Predictions of a model fitted to DFT for known or invented materials

Mg5TiIn2 (No. 38) | ML-r²SCAN | resistivity at 300 K 42 μΩ cm
Sr4NiP (No. 124) | ML-r²SCAN | resistivity at 300 K 54 μΩ cm
Pb3BiTe2 (No. 139) | ML-r²SCAN | resistivity at 300 K 58 μΩ cm
VNi4Pt4 (No. 1) | ML-r²SCAN | resistivity at 300 K 26 μΩ cm
MgRuGe (I4mm) | ML-GGA-PBEsol | resistivity at 300 K 37 μΩ cm
Ni6AlGe (No. 200) | ML-r²SCAN | resistivity at 300 K 27 μΩ cm
CaCuAl (No. 189) | ML-r²SCAN | resistivity at 300 K 18 μΩ cm
SrRuMn2 (No. 11) | ML-r²SCAN | resistivity at 300 K 69 μΩ cm